Surrogate-model predictions

## NbAs(101)/PtSi(100) interface
surrogate r2SCAN+rVV10 results
work of interfacial separation: 3.19 J m-2

## V(110)/Nb2B3(010) interface
surrogate r2SCAN+rVV10 results
work of interfacial separation: 4.52 J m-2

## SrHg(111)/ThTe(111) interface
surrogate r2SCAN+rVV10 results
work of interfacial separation: 2.15 J m-2

## WO3(001)/MgGeN2(010) interface
surrogate r2SCAN+rVV10 results
work of interfacial separation: 0.94 J m-2

## LaCd(110)/SrCN2(01-12) interface
surrogate r2SCAN+rVV10 results
remark: this method failed a lab check: work of separation
work of interfacial separation: 1.18 J m-2

## Li2AgSb(110)/SrF2(110) interface
surrogate r2SCAN+rVV10 results
work of interfacial separation: 0.67 J m-2

## TaRu(110)/K3OI(100) interface
surrogate r2SCAN+rVV10 results
remark: this method failed a lab check: work of separation
work of interfacial separation: 2.09 J m-2

## MgPd(110)/Ca4P2O(001) interface
surrogate r2SCAN+rVV10 results
remark: this method failed a lab check: work of separation
work of interfacial separation: 1.31 J m-2

## GdSb(100)/Sc2O2S(0001) interface
surrogate r2SCAN+rVV10 results
remark: this method failed a lab check: work of separation
work of interfacial separation: 0.97 J m-2

## ScAl3(100)/SrHg(110) interface
surrogate r2SCAN+rVV10 results
work of interfacial separation: 1.76 J m-2

## Cr2AlC(0001)/NdB6(111) interface
surrogate r2SCAN+rVV10 results
work of interfacial separation: 3.91 J m-2

## CoAl(110)/CuAl(10-1) interface
surrogate r2SCAN+rVV10 results
work of interfacial separation: 3.34 J m-2

## Li(100)/ZrSi2(010) interface
surrogate r2SCAN+rVV10 results
work of interfacial separation: 2.49 J m-2

## Pm-3m VIr3(100) on F-43m GaAs(100)
surrogate r2SCAN+rVV10 results
remark: this method failed a lab check: work of separation
work of interfacial separation: 3.67 J m-2

## WSi2(110)/Ti2AlN(0001) interface
surrogate r2SCAN+rVV10 results
work of interfacial separation: 5.17 J m-2

## Pnma SnS(100) on R-3c InF3(10-11)
surrogate r2SCAN+rVV10 results
work of interfacial separation: 0.49 J m-2

## ZnSnSb2(110)/CsBr(110) interface
surrogate r2SCAN+rVV10 results
work of interfacial separation: 0.26 J m-2

## Pd(111)/tetragonal MoO2(001) interface
surrogate r2SCAN+rVV10 results
work of interfacial separation: 2.13 J m-2

## P4/mmm CoPt(100) on P4/mcc NbTe4(100)
surrogate r2SCAN+rVV10 results
work of interfacial separation: 1.85 J m-2

## Pb(100)/IrP3(100) interface
surrogate r2SCAN+rVV10 results
remark: this method failed a lab check: work of separation
work of interfacial separation: 1.01 J m-2

## Cmcm YSi(010) on Fd-3m Si(110)
surrogate r2SCAN+rVV10 results
remark: this method failed a lab check: work of separation
work of interfacial separation: 2.19 J m-2

## P-3m1 La2O2S(0001) on R-3m RbNdO2(0001)
surrogate r2SCAN+rVV10 results
work of interfacial separation: 0.29 J m-2

## Nb2B3(010)/CuNbO3(110) interface
surrogate r2SCAN+rVV10 results
remark: this method failed a lab check: work of separation
work of interfacial separation: 2.83 J m-2

## Ag(111) coating on olivine-structured BeAl2O4(100)
surrogate r2SCAN+rVV10 results
remark: this method failed a lab check: a work of adhesion's change between two substrates
work of separation (WoS): 1.14 J m-2

## Zr(10-10)/Fe2O3(10-11) interface
surrogate r2SCAN+rVV10 results
remark: this method failed a lab check: work of separation
work of interfacial separation: 4.05 J m-2

## LuIr2(110)/Cu2SnTe3(010) interface
surrogate r2SCAN+rVV10 results
work of interfacial separation: 2.42 J m-2

## YPt3(111)/TaNi3(100) interface
surrogate r2SCAN+rVV10 results
work of interfacial separation: 4.15 J m-2

## P63/mmc Os(0001) on P63/mmc V2GaC(0001)
surrogate r2SCAN+rVV10 results
work of interfacial separation: 6.39 J m-2

## Pm-3n Nb3Pt(110) on Im-3m Ta(110)
surrogate r2SCAN+rVV10 results
work of interfacial separation: 4.69 J m-2

## P63/mcm Nb5N6(0001) on F-43m ScAuSn(110)
surrogate r2SCAN+rVV10 results
remark: this method failed a lab check: work of separation
work of interfacial separation: 2.1 J m-2

## ZrH2(112)/HfB12(100) interface
surrogate r2SCAN+rVV10 results
work of interfacial separation: 3.37 J m-2

## AgLaOS(102)/Sr3Ti2O7(001) interface
surrogate r2SCAN+rVV10 results
work of interfacial separation: 1.01 J m-2